Estimates, from a fitted model

# ML-estimated work function [eV]; ML-estimated hardness [GPa]; ML-estimated atomic volume [Å³/atom]
Nb2Ni3Se8 (Pbam) 5.38 2.80 19.9
MnSb<sub>3</sub>P 4.53 3.56 22
RbGd 2.03 0.364 54
Cl<sub>3</sub>RbSn 4.63 0.439 32
CsAl<sub>10</sub> 3.10 3.22 21
BaMn 2.42 1.19 34
Cs<sub>0.5</sub>K<sub>0.5</sub>O<sub>2</sub> 4.15 1.23 22
CrCd2 4.12 1.38 18.9
Cs<sub>2</sub>Se 2.35 0.401 44
SeSi<sub>2</sub> 4.75 4.20 22
NdSe3 4.97 1.91 25
CCe 1.99 6.7 18.9
NiP<sub>6</sub> 5.14 8.4 16.4
Gd<sub>13</sub>Ce<sub>2</sub> 3.07 0.68 33
CO<sub>5</sub>B<sub>2</sub>SnCl<sub>3</sub> 5.52 2.33 17.6
Br0.08Cl0.92 (P3121) 5.60 0.429 28
Rb<sub>4</sub>Co<sub>2</sub>O<sub>5</sub> 3.27 2.68 20
Tl<sub>3</sub>In<sub>2</sub>Cl<sub>9</sub> 5.00 0.443 29
Mn<sub>2</sub>N<sub>6</sub> 4.48 3.26 12.8
Ba<sub>2</sub>PbH<sub>5</sub>SClO<sub>6</sub> 4.32 1.36 14.2
BrC<sub>3</sub>CdH<sub>4</sub>N<sub>3</sub>O 5.15 1.35 13.2